Rough figures, taken from calculations and perturbed at random

| formula | symmetry | case | theory | remark | result |
|---|---|---|---|---|---|
| wurtzite ZnO | - | diffusing Ca interstitials in the +2 charge state | approximate r2SCAN | In r2SCAN a form with the displaced host atom further from the guest, or the host further rearranged, lies up to 0.3 eV below the lowest compact form | diffusion barrier (within the (0 0 1) plane) 0.25 eV |
| rutile SnO2 | - | Sb atom at an interstitial site [+5] | approximate HSE06 | In r2SCAN a form with the displaced host atom further from the guest, or the host further rearranged, lies up to 0.4 eV below the lowest compact form | diffusion barrier (along [0 0 1]) 1.57 eV |
| SiC | P63mc | Mo_i in charge state +1, 4H, unpaired electrons: 1 | approximate r2SCAN | - | hopping barrier for long-range diffusion (within the (0 0 1) plane) 2.89 eV |
| YOF | - | interstitial Mg atom [+2], rhombohedral | approximate r2SCAN | The lowest form's or the saddle's largest moves, in the smaller cell and then in HSE06, add up to over 0.8 Å, so HSE06's value is less sure | migration barrier (in all three dimensions) 3.84 eV |
| ZnTe | F-43m | interstitial N in the 0 charge state, zinc-blende, unpaired electrons: 1 | approximate r2SCAN | The search reached its limit of time before it had tried every likely hop, so a lower path is likelier than usual | activation energy for migration (in all three dimensions) 0.7 eV |
| Y2O3 | Ia-3 | migration of interstitial cobalt, bixbyite, charge +1, unpaired electrons: 2 | approximate r2SCAN | - | long-range migration barrier (in all three dimensions) 0.92 eV |
| InP | - | Hf interstitial in charge state +2, zinc-blende | approximate r2SCAN | - | energy barrier for diffusion (excluding formation) (in all three dimensions) 1.39 eV |
| SiGe, ordered as zinc blende (the real alloy is random) | - | Ta interstitial in the +1 charge state, unpaired electrons: 2 | approximate r2SCAN | - | energy barrier for diffusion (excluding formation) (in all three dimensions) 1.39 eV |
| Al2O3 | R-3c | interstitial Cr diffusion, corundum, charge +3, unpaired electrons: 3 | approximate r2SCAN | 1 of the search's elastic bands or relaxations gave no result, which could hide a lower path | migration enthalpy (along [0 0 1]) 3.57 eV |
| GaN | - | Ni interstitial in the 0 charge state, wurtzite | approximate r2SCAN | - | migration barrier (within the (0 0 1) plane) 0.6 eV |
| β-Ga2O3 | - | Ga-site Zr with an adjacent Ga vacancy with charge -2 | approximate r2SCAN | r2SCAN's barrier changed by -0.36 eV from the smaller supercell to the larger, so it may not be converged in the cell's size | rate-limiting migration barrier (along [0 1 0]) 1.93 eV |